Surrogate-model predictions

crystal & space group & system & method & remark & double donor level (+/2+) above E_v [eV] \\
\hline
monoclinic hafnia & No. 14 & (Hf_i–Nb_Hf) defect complex & ML-HSE06 hybrid DFT & shallow levels aren't counted & 4.11 \\